Surrogate-model predictions

Within ML-predicted r²SCAN+rVV10, the TiO(001) (C2/m)/HfGe2(001) (Cmcm) interface is found to have a W_sep of 2.2 J/m2.

the Ti3AlN(110) (Pm-3m)/Mo3Al2C(110) (P4_132) interface was studied in ML-predicted r²SCAN+rVV10, where its W_sep equals 4.66 J/m2.

the Be(0001) (P6_3/mmc)/VNi3(112) (I4/mmm) interface was studied in ML-predicted r²SCAN+rVV10, where its W_sep equals 4.6 J/m2.

the PtCoO2(01-12) (R-3m)/PdAs2(110) (Pa-3) interface was studied in ML-predicted r²SCAN+rVV10, where its W_sep equals 1.7 J/m2.